Estimates, from a fitted model

# ML-estimated C13 [GPa]; ML-estimated Debye temperature [kelvin]; ML-estimated modulus of elasticity [GPa]
Cl4 Na1 Y1 16 209 23
P4 S11 7.6 209 20
O8 Ti3 44 560 140
F2 [P63/mmc] 2.3 156 9
cobalt diboride (CoB₂) 190 801 340
Br2 Cl6 Sn1 Zn3 10 167 22
Mn2.93Sn1.07 28 288 110
GdSbSe4 [I41/amd] 29 190 46
Cd1 I1 [I4/mmm] 14 124 23
Cs1 O3 Sb1 [R3c] 23 253 58
Al₀.₅₆Sc₀.₄₄N 130 752 260
Au3 Cs1 27 118 36
Ce1 Fe2 Si2 70 398 180
Ca1 Ce1 Pd5 90 263 120
Mo5 N2 Si1 220 473 350
C2 Ca1 P2 S2 [R3c] 16 292 42
Fe₀.₅Os₀.₅ 180 450 440
NbAs3 59 405 200
titanium orthosilicate (TiSiO₄) 140 727 240
Ag7 Bi3 O14 S2 50 201 44
Al1 F12 Sc1 Zn3 61 426 90
Ca1 K1 Li1 O9 Se3 21 310 50
BaS₀.₉O₀.₁ 23 231 64
Cr1 Ir1 La1 O6 110 355 120
aluminum monoselenide (AlSe) 11 243 45
HfAs2 64 347 180
Br9 Ce6 N4 Na3 17 203 47